# Learned estimates of DFT results for possibly hypothetical materials (not calculations)

[ML-r2SCAN] ZrIrPtZn (I-4m2): modulus of elasticity in shear = 82 GPa
[ML-HSE06] Ti10Ga6C (P-31m): predicted electronic band gap = 0.00 eV
[ML-HSE06] AgGaPoS (Cc), Cu on Ga's site (remark: further charges may be stable): (-/0) thermodynamic transition level above the valence band edge = 0.11 eV
[ML-HSE06 + SOC] In0.5625Al0.25Ga0.1875As–Al0.375Ga0.625Sb heterointerface, coherently strained to (001)-oriented InAs (remark: this method failed a lab check): VBM of In0.5625Al0.25Ga0.1875As relative to Al0.375Ga0.625Sb = -0.47 eV